However they are worded, all statements below give machine-learned estimates of the named method's results, not calculations or measurements. Some random noise has been added.

Going by estimated r2SCAN, the bulk-to-interface segregation energy for a single Ta interstitial at the boundary between Ge(110) and a film of Sb (remark: an idealized interface) should be -2.2 eV.
The estimated HSE06 data give the neutral-pair binding energy (positive when the pair is more stable than its separate neutral parts) for Na at an interstitial site and an extra Na atom between lattice sites side by side in germanium as 0.76 eV.
Estimated neutral-pair binding energy (positive when the pair is more stable than its separate neutral parts) for a complex of Cd substituting for Ge and substitutional Cu on the Ge site at nearest-neighbour separation in Ge (Fd-3m) (estimated HSE06): 0.8 eV.
Checked the estimated r2SCAN interfacial work of separation for Cu(111) on MoO3(100) (molybdite structure) with Cl at 10.4 atoms per nm² between them (remark: not checked against measurements) and got 0.03 J/m².
